Values estimated by a neural network for known or invented materials.

According to ML-HSEsol, Rb$_{2}$Cu$_{2}$ThTe$_{4}$ (space group C2/m, #12) has an estimated electronic band gap of 1.0 eV.

According to ML-DFT (r2SCAN), Er3Si5 on c-BN(110) has a γ$_{int}$ of 2.7 J/m².

At the ML model of a learned potential level, melt-quenched amorphous 28.9Al$_{2}$O$_{3}$·19.3Ta$_{2}$O$_{5}$·37SiO$_{2}$·14.8TiO$_{2}$ shows a specific mass of 4.0 g cm⁻³.

At the ML-r2SCAN+rVV10 level, Mg3Be5Cd3Ge6Te17 (space group P21) (temperature: 300) shows an isotope-pure κ$_{ph}$ at T = 300 K, averaged over directions (BTE, r2SCAN) of 2.0 W/m-K.

At the ML-DFT (r2SCAN) level, 4H-SiC(0001) contacted by LaSi shows a γ$_{int}$ of 1.8 J/m².

According to ML-DFT (r2SCAN), the (113) face of La$_{2}$CoSn$_{4}$ (space group Amm2, #38) has an E$_{surf}$ of 0.9 J/m².

According to ML-DFT (r2SCAN), Rh6Se5 (space group C2/m) has a bulk resistivity at room temperature of 81 μΩ·cm.

According to ML-r2SCAN with HSE06 band edges, Si(100) contacted by NbCrN, with N segregated at the interface (remark: this method failed a lab check) has an n-type SBH of 0.5 eV.

According to ML-DFT (r2SCAN), Ti8SiBi4Ru4 (space group I4/mcm) has a compression modulus of 110 GPa.

According to ML-r2SCAN+rVV10 with HSE06 band edges, the Td-WTe$_{2}$/single-layer Sb$_{2}$Te$_{3}$ contact (remark: this method failed a lab check) has an n-type SBH of 0.3 eV.

At the ML-DFT (r2SCAN) level, the (100) face of NaYIrO$_{4}$ (space group P2$_{1}$/c, #14) shows an ionization potential (IP) of 2.7 eV.

At the ML-r2SCAN+rVV10 level, RbNa$_{2}$TaP$_{8}$ (space group P4/nnc, #126) (at 300 K) shows a lattice thermal conductivity without isotope scattering of 0.7 W/m-K.

According to an ML model of the study of a defect (r2SCAN, against HSE06's band edges), substitutional Si on the Ga site in CuZn$_{2}$GaTe$_{4}$ (space group I$\bar{4}$2m, #121) (remark: further charges may be stable) has a defect formation enthalpy at mid-gap E$_{F}$ under the growth conditions most favourable to the defect of 0.8 eV.

At the ML-r2SCAN+rVV10 with HSE06 band edges level, P63/mmc Nd(0001) on I-42d AgAlTe2(101) (remark: this method failed a lab check; 4f levels left out) shows an n-type SBH of 0.7 eV.

At the ML-r2SCAN with HSE06 band edges level, substitutional Fe on the Zn site in Sr$_{2}$Zn$_{2}$O$_{2}$SeS (space group P3m1, #156) (in the growth that favours it most) (remark: further charges may be stable) shows a formation energy (E$_{F}$ = E$_{g}$/2) of 0.5 eV.

At the ML-DFT (r2SCAN) level, Ag$_{2}$NiSiTe$_{4}$ (space group I$\bar{4}$2m, #121) (temperature: 300) shows an isotope-pure κ$_{ph}$ at T = 300 K, averaged over directions (BTE, r2SCAN) of 0.9 W/m-K.

According to ML-r2SCAN with HSE06 band edges, a Ge-on-Ag antisite in wurtz-stannite Ag$_{2}$CdGeS$_{4}$ (remark: further charges may be stable) has an ε(+1/0) − E$_{v}$ of 1.6 eV.

According to ML-DFT (r2SCAN), PdNiSb4 (space group P2/m) has a formation enthalpy of -0.2 eV per atom.

According to ML-r2SCAN with HSE06 band edges, substitutional As on the Se site in SrCuScSe$_{2}$S (space group Cmcm, #63) (in the growth that favours it most) (remark: further charges may be stable) has a formation energy (E$_{F}$ = E$_{g}$/2) of 1.0 eV.

According to ML-DD-RSH-CAM, substitutional W on the Be site in Be$_{3}$BN$_{3}$ (space group P4/mmm, #123) (remark: further charges may be stable) has an acceptor ionization energy (0/−1) of 3.2 eV.

At the ML-DFT (r2SCAN) level, Sr$_{5}$Si$_{2}$N$_{6}$ (space group C2/c, #15) shows a low-frequency dielectric constant of 20.

According to ML-r2SCAN with HSE06 band edges, Si(100) contacted by Sc$_{2}$Sb, with Sc segregated at the interface (remark: this method failed a lab check) has an n-type SBH of 0.1 eV.

At the ML-r2SCAN+rVV10 with HSE06 band edges level, NdHg(100) [Pm$\bar{3}$m]/SnNb$_{2}$O$_{6}$(001) [C2/c] (remark: this method failed a lab check; 4f levels left out) shows an n-type SBH of 0.2 eV.

According to ML-DFT (r2SCAN), the (230) face of Sc$_{2}$TiGe$_{3}$ (space group Pnma, #62) has a WF of 4.1 eV.

At the ML-DFT (r2SCAN) level, the (10$\bar{1}$3) face of HfZr$_{2}$N (space group P6$_{3}$/mmc, #194) shows a WF of 3.8 eV.

At the ML-hybrid DFT (HSE06) level, the (10-10) surface of Sr3Fe3SbSi2O14 (space group P321) (from the bulk band edges) shows an ionization potential (IP) of 8.0 eV.

At the ML-r2SCAN+rVV10 level, melt-quenched amorphous Si$_{0.93}$Zr$_{0.07}$O$_{0.138}$N$_{1.241}$ (remark: a learned potential made the glass) shows a ΔE$_{f}$ of -1.3 eV per atom.

According to ML-DFT (r2SCAN), an isolated Zn solute atom in metallic silver (space group P6$_{3}$/mmc, #194) has a solution energy relative to the elemental solute of -0.1 eV.

At the ML model of a dielectric-dependent hybrid + spin-orbit coupling level, the SrZr$_{x}$Ge$_{1-x}$O$_{3}$ (x = 0.25)/CaGeO$_{3}$ interface (substrate: LaAlO$_{3}$(001)) (remark: this method failed a lab check) shows a valence band step from CaGeO$_{3}$ to SrZr$_{0.25}$Ge$_{0.75}$O$_{3}$ of 0.1 eV.

According to ML-DFT (r2SCAN), a neutral Sc vacancy in ScMnC (space group C2/m, #12) (Sc-rich) has an energy of formation of 4.0 eV.

According to ML-DFT (r2SCAN), the (11$\bar{1}$) face of Hf$_{10}$BeBiC$_{5}$N$_{2}$ (space group P1, #1) has a WF of 3.4 eV.

At the ML-r2SCAN and HSE06 level, EuCuSF (space group P4/nmm) shows a low-frequency dielectric constant of 13.